Properties predicted by machine learning for possibly hypothetical materials (not calculations):

We ran ML-r2SCAN meta-GGA on PdW2Zn4 [P2/m] and found that its predicted energy band gap is 0.00 eV.